Estimated by a model fitted to DFT

[estimated r2SCAN+rVV10] Pt(001) on ZnAl2O4(001) (spinel structure) (remark: this method failed a lab check: a work of adhesion's change between two substrates): work of separation = 1.56 J/m²
[estimated r2SCAN+rVV10] Pm3̄m YZn(111) on top of F4̄3m CdS(110) (remark: this method failed a lab check: work of separation): work of separation = 2.06 J/m²
[estimated r2SCAN+rVV10] Fm3̄m Ag(111) on top of Fm3̄m SrCl₂(110) (remark: this method failed a lab check: work of separation): work of separation = 0.47 J/m²
[estimated r2SCAN+rVV10] Fd3̄m LiZn(111) on top of I4/mmm In(101): work of separation = 1.34 J/m²
[estimated r2SCAN+rVV10] I-42d CaGeN2(100) on I4/mmm BaO2(110): work of separation = 1.19 J/m²
[estimated r2SCAN+rVV10] Fm3̄m Pt(100) on top of I4̄2d SiO₂(001) (remark: this method failed a lab check: work of separation): work of separation = 1.78 J/m²
[estimated r2SCAN+rVV10] Fm3̄m LiF(100) on top of P6₃/mmc MgMoN₂(101̄2): work of separation = 0.64 J/m²
[estimated r2SCAN+rVV10] Pm3̄m YPd₃(100) on top of Pnma CoB(210): work of separation = 3.8 J/m²
[estimated r2SCAN+rVV10] Pnma PtGe(001) on top of P6₃mc MoN(101̄0): work of separation = 2.26 J/m²
[estimated r2SCAN+rVV10] Fm3̄m Al(100) on top of Pm3̄m ScAl₃(111): work of separation = 2.1 J/m²
[estimated r2SCAN+rVV10] R-3c TeO3(01-12) on P42/nmc HfO2(001): work of separation = 2.24 J/m²
[estimated r2SCAN+rVV10] P4/nmm InBi(102) on top of C2/m Pt₃Si(111̄): work of separation = 1.89 J/m²
[estimated r2SCAN+rVV10] Fddd TiSi₂(010) on top of P6₃/mmc AuSn(0001): work of separation = 2.48 J/m²
[estimated r2SCAN+rVV10] Fm3̄m Co(110) on top of Fm3̄m Mg₂Sn(110) (remark: this method failed a lab check: work of separation): work of separation = 2.29 J/m²
[estimated r2SCAN+rVV10] R3̄m NaInSe₂(112̄0) on top of Fm3̄m ScN(100): work of separation = 0.52 J/m²
[estimated r2SCAN+rVV10] Pm3̄n Mo₃Si(110) on top of P3₂21 SiO₂(011̄1) (remark: this method failed a lab check: work of separation): work of separation = 2.62 J/m²
[estimated r2SCAN+rVV10] Ce(001) on NaCl(110) (rock salt structure) (remark: this method failed a lab check: a work of adhesion's change between two substrates): work of separation = 0.64 J/m²
[estimated r2SCAN+rVV10] I4/mcm Cr₅B₃(001) on top of Pm3̄m LaAlO₃(100) (remark: this method failed a lab check: work of separation): work of separation = 2.73 J/m²
[estimated r2SCAN+rVV10] P-3m1 Co2AlSi2(11-20) on Im-3m Ta(110): work of separation = 4.77 J/m²
[estimated r2SCAN+rVV10] Fm-3m Fe3Al(111) on F-43m GaAs(111)A (remark: this method failed a lab check: work of separation): work of separation = 2.68 J/m²
[estimated r2SCAN+rVV10] Pmn2₁ WTe₂(001) on top of P6₃/mmc Ti₂GaC(101̄0): work of separation = 0.79 J/m²
[estimated r2SCAN+rVV10] C2/m NbTe₂(101̄) on top of Fd3̄m C(110) (remark: this method failed a lab check: work of separation): work of separation = 1.68 J/m²
[estimated r2SCAN+rVV10] P4/mbm RbAlF₄(001) on top of Fd3̄m Ca₂Ta₂O₇(100): work of separation = 0.26 J/m²
[estimated r2SCAN+rVV10] Pnnm NiSb₂(010) on top of R3̄c LaAlO₃(112̄0) (remark: this method failed a lab check: work of separation): work of separation = 0.83 J/m²